According to ML-r2SCAN, triclinic C14H18N6 [P-1, triclinic] has a Tr(κ_L)/3 of the isotopically pure material at room temperature (BTE, r2SCAN functional) of 1.73 W m⁻¹ K⁻¹.

According to ML-r²SCAN with hybrid band edges, amorphous Si0.6Be0.4O1.6 in contact with InGaP2 (remark: a learned potential made the glass; this method failed a lab check) has a conduction-edge offset (Si0.6Be0.4O1.6 relative to InGaP2) of 3.82 eV.

At the ML-r2SCAN level, the (102) face of chalcopyrite-ordered In0.5Ga0.5As shows a specific surface energy of 0.64 J/m².

At the ML-r2SCAN level, triclinic Ac9NiPd2PtO2 [P-1, triclinic] shows an intraband plasma frequency of 2.03 eV.

At the ML-r²SCAN+rVV10 with HSE06 band edges level, SrNb2O6 (010) with an YCuS2 (100) overlayer shows a valence band discontinuity ΔE_v (positive if higher in YCuS2) of 3.03 eV.

At the ML model of the study of adsorption in HSE06 (starting from r²SCAN+rVV10's structures) level, the (211) face of cubic ZrV3H4 [Pm-3m, cubic] shows a H adsorption energy (HSE06) of -0.81 eV.

According to an ML model of a dielectric-dependent hybrid+SOC, the LaAlO3/NaSbO3 interface grown on Ca0.5Pb0.5Zr0.5Ge0.5O3(001) (remark: this method failed a lab check) has a conduction band discontinuity ΔE_c (positive if higher in NaSbO3) of -3.01 eV.

At the ML-HSE06 on a learned potential's paths level, V_Sr migration in rhombohedral Sr2Hf7O16 [R-3, rhombohedral] (ion charge: 2, path: the easiest) shows an activation energy for migration of 1.35 eV.

According to ML-r²SCAN+rVV10, monoclinic SrAl2I8 [C2/m, monoclinic] has a conduction-band effective mass of 0.78 m₀.

According to ML-r²SCAN+rVV10 with HSE06 band edges, TlInS2 (0001) with a SrAs (10-10) overlayer has a valence band discontinuity ΔE_v (positive if higher in SrAs) of 0.45 eV.

According to ML-r²SCAN+rVV10, Cu2CdSiTe4 (001) deposited on CoCr2O4 (100) (remark: this method failed a lab check) has a work of separation per unit area of 1.09 J/m².

At the ML-r2SCAN level, Pd3In on amorphous ZrO2 (remark: a learned potential made the glass) shows a work per unit area to separate the interface without relaxation of 0.90 J/m².

At the ML-r2SCAN level, rhombohedral Mg2BeMoO6 [R3, rhombohedral] (remark: without LO-TO splitting) shows a top zone-centre optical mode of 865 cm^-1.

According to ML-r2SCAN, monoclinic La2LuBiO6 [P2_1/c, monoclinic] (at 300 K) has a lattice thermal conductivity without isotope scattering of 2.09 W m⁻¹ K⁻¹.

At the ML-HSE06+SOC level, In0.875Al0.125As0.25P0.75/ZnS0.3125Te0.6875 on InP(001) (remark: this method failed a lab check) shows a valence band discontinuity ΔE_v (positive if higher in In0.875Al0.125As0.25P0.75) of -0.16 eV.

According to ML-r2SCAN, the (112) face of tetragonal HfCuSi2 [P4/nmm, tetragonal] has an E_vac − E_F of 4.49 eV.

At the ML-r²SCAN+U level, trigonal Hf3Mn5V10Hg3O42 [P-31c, trigonal] shows a m_h of 12.2 m₀.

According to ML-r2SCAN, trigonal FeCoAl3 [P3m1, trigonal] has an intraband plasma frequency of 2.65 eV.

According to ML-r²SCAN with HSE06 band edges, Al at the Zn position in tetragonal Zn5TePo4 [I-4m2, tetragonal] (in the growth that favours it most) (remark: further charges may be stable) has an energy of defect formation with the Fermi level at the gap centre of 0.18 eV.

At the ML-r²SCAN+rVV10 level, monoclinic BaCa3Te2Au2 [Cm, monoclinic] (remark: without LO-TO splitting) shows a top zone-centre optical mode of 179 cm^-1.

At the ML-r2SCAN level, Ca2IrPdC [P4/mmm] shows an estimated energy gap of 0.00 eV.

At the ML-r²SCAN+U and HSE06 level, triclinic Ca2MgFe(TeO3)4 [P-1, triclinic] shows an electronic part of the relative permittivity (ε_el) of 3.76.

At the ML-r²SCAN+rVV10 level, the (10-1) face of monoclinic FeCoAs4 [C2/m, monoclinic] shows an E_vac − E_F of 5.03 eV.

According to ML-r2SCAN, amorphous Si65Y35 oxynitride with 17% N (remark: a learned potential made the glass) has an estimated band gap (tail states included) of 3.87 eV.